Q: What does ML-r²SCAN with HSE06 band edges give for Zr2Ag on CdS(000-1) (remark: this method failed a lab check)?
A: The φBn is 0.16 eV.

Q: What does ML-r²SCAN with HSE06 band edges give for 4H-SiC(000-1) covered by NiZn (remark: this method failed a lab check)?
A: The φBn is 1.18 eV.

Task: estimate the ML-r²SCAN with HSE06 band edges result for 4H-SiC(000-1) covered by ruthenium (remark: this method failed a lab check).
Answer: φBn 1.24 eV

Q: What does ML-r²SCAN with HSE06 band edges give for Ta2Ni on GaN(000-1) (remark: this method failed a lab check)?
A: The φBn is 0.90 eV.

Q: What does ML-r²SCAN with HSE06 band edges give for boron arsenide (001) covered by TiIr3 (remark: this method failed a lab check)?
A: The φBn is 1.28 eV.

Q: What does ML-r²SCAN with HSE06 band edges give for SiGe(001) covered by YIr (remark: this method failed a lab check)?
A: The φBn is 0.39 eV.

Task: estimate the ML-r²SCAN with HSE06 band edges result for CaGe on ZnS(001) (remark: this method failed a lab check).
Answer: φBn 0.71 eV

Q: What does ML-r²SCAN with HSE06 band edges give for 6H-SiC(000-1) covered by VAu2 (remark: this method failed a lab check)?
A: The φBn is 0.93 eV.

Q: What does ML-r²SCAN with HSE06 band edges give for cadmium selenide (0001) covered by yttrium monosilicide (remark: this method failed a lab check)?
A: The φBn is -0.55 eV.

Task: estimate the ML-r²SCAN with HSE06 band edges result for F-terminated diamond(001) covered by Mo3Ge (remark: this method failed a lab check).
Answer: φBn 1.09 eV

Task: estimate the ML-r²SCAN with HSE06 band edges result for Pd3Sn on H-terminated diamond(111) (remark: this method failed a lab check).
Answer: φBn 4.73 eV

Task: estimate the ML-r²SCAN with HSE06 band edges result for germanium(001) covered by tetraberyllium boride (remark: this method failed a lab check).
Answer: φBn 0.51 eV

Task: estimate the ML-r²SCAN with HSE06 band edges result for gallium nitride (10-10) covered by cobalt aluminide (remark: this method failed a lab check).
Answer: φBn 0.89 eV

Q: What does ML-r²SCAN with HSE06 band edges give for cadmium selenide (10-10) covered by ZrPt3 (remark: this method failed a lab check)?
A: The φBn is -0.03 eV.

Task: estimate the ML-r²SCAN with HSE06 band edges result for 6H-SiC(000-1) covered by erbium monosulfide (remark: this method failed a lab check; 4f levels left out).
Answer: φBn 2.64 eV

Task: estimate the ML-r²SCAN with HSE06 band edges result for F-terminated diamond(001) covered by MoRh3 (remark: this method failed a lab check).
Answer: φBn 1.30 eV

Q: What does ML-r²SCAN with HSE06 band edges give for O-terminated diamond(001) covered by TaPd3 (remark: this method failed a lab check)?
A: The φBn is 2.93 eV.

Task: estimate the ML-r²SCAN with HSE06 band edges result for silicon(001) covered by La2Sn5, with In segregation (remark: this method failed a lab check).
Answer: φBn 0.36 eV

Task: estimate the ML-r²SCAN with HSE06 band edges result for gallium arsenide (001) covered by Au3In (remark: this method failed a lab check).
Answer: φBn 0.82 eV

Task: estimate the ML-r²SCAN with HSE06 band edges result for Ga2AsP(001) covered by Er5Si3 (remark: this method failed a lab check; 4f levels left out).
Answer: φBn 0.71 eV

Q: What does ML-r²SCAN with HSE06 band edges give for gallium nitride (000-1) covered by silver (remark: this method failed a lab check)?
A: The φBn is 2.51 eV.

Task: estimate the ML-r²SCAN with HSE06 band edges result for germanium(110) covered by Nb3Ga (remark: this method failed a lab check).
Answer: φBn 0.48 eV

Q: What does ML-r²SCAN with HSE06 band edges give for gallium nitride (10-10) covered by Pd5In3 (remark: this method failed a lab check)?
A: The φBn is 1.44 eV.

Q: What does ML-r²SCAN with HSE06 band edges give for PdGe on ZnO(000-1) (remark: this method failed a lab check)?
A: The φBn is 0.24 eV.